Surrogate-model predictions

## hexagonal Ti(0001)/tetragonal Bi$_2$O$_2$Se(103) stack
ML-estimated r²SCAN+rVV10 results
remark: this method failed a lab check: work of separation
interface separation energy: 3.84 J m-2

## hexagonal Pd$_2$Si(0001)/hexagonal Zr(10$\bar{1}$1) stack
ML-estimated r²SCAN+rVV10 results
interface separation energy: 3.93 J m-2

## Pm-3m Cu3Au(100) on P4/mbm Hf3Ge2(110)
ML-estimated r²SCAN+rVV10 results
interface separation energy: 3.93 J m-2

## RuAl(110)–C40-type TaSi$_2$(11$\bar{2}$1) interface
ML-estimated r²SCAN+rVV10 results
remark: this method has passed no lab check, and failed one on pairs that react
work of interfacial separation per unit area: 4.02 J m-2

## orthorhombic BaB$_2$Se$_6$(001)/orthorhombic LaGaO$_3$(100) stack
ML-estimated r²SCAN+rVV10 results
interface separation energy: 0.49 J m-2

## hexagonal Zr$_5$Si$_3$(0001)/orthorhombic YCuS$_2$(001) stack
ML-estimated r²SCAN+rVV10 results
remark: this method failed a lab check: work of separation
interface separation energy: 1.64 J m-2

## cubic Li$_2$S(111)/cubic MgO(100) stack
ML-estimated r²SCAN+rVV10 results
interface separation energy: 0.48 J m-2

## orthorhombic ZrSi$_2$(010)/hexagonal NbSe$_2$(0001) stack
ML-estimated r²SCAN+rVV10 results
interface separation energy: 2.21 J m-2

## rhombohedral SrSn$_2$As$_2$(0001)/rhombohedral KNdS$_2$(0001) stack
ML-estimated r²SCAN+rVV10 results
remark: this method failed a lab check: work of separation
interface separation energy: 0.33 J m-2

## cubic CoAl(110)/orthorhombic CaTiO$_3$(001) stack
ML-estimated r²SCAN+rVV10 results
remark: this method failed a lab check: work of separation
interface separation energy: 1.18 J m-2

## Pm-3n Nb3Sn(110) on P63/mmc Mg(10-10)
ML-estimated r²SCAN+rVV10 results
interface separation energy: 2.56 J m-2

## cubic YSb(100)/rhombohedral SrZrN$_2$(10$\bar{1}$4) stack
ML-estimated r²SCAN+rVV10 results
remark: this method failed a lab check: work of separation
interface separation energy: 0.8 J m-2